Approximate values from a learned model for real and hypothetical materials (not calculations):

When the (10-10) surface of K-Sr-Ir compound KSr2Ir [#166] is calculated with ML-r²SCAN+rVV10, the γ_surf is 0.32 J m⁻².
We ran ML-r²SCAN with HSE06 band edges on a Rh3Se8/H-terminated diamond (110) Schottky contact (remark: this method failed a lab check) and found that its n-type barrier height is 4.90 eV.
When Y(0001) on SrF2(110) (fluorite structure) is calculated with ML-r²SCAN+rVV10 (remark: this method failed a lab check), the interfacial work of separation is 0.83 J m⁻².
We ran ML-DFT (r2SCAN) on a neutral missing zirconium atom (v(Zr)) in manganese zirconium titanium selenide MnZrTiSe4 [#47] (under zirconium-rich conditions) and found that its defect formation energy is 2.33 eV.
When the dysprosium indium telluride Dy2In2Te [#82] is calculated with ML-DFT (r2SCAN), the heat of formation is -0.88 eV/atom.
When Ba3Ag3Sb [C2/m] is calculated with ML-DFT (r2SCAN), the predicted VBM–CBM gap is 0.00 eV.
When Ni2CuSeS2 (010) [#36] is calculated with ML-DFT (PBEsol), the vacuum work function is 5.63 eV.
We ran ML-DFT (r2SCAN) on the magnesium zinc germanide Mg10Zn4Ge11 [#12] and found that its predicted VBM–CBM gap is 0.00 eV.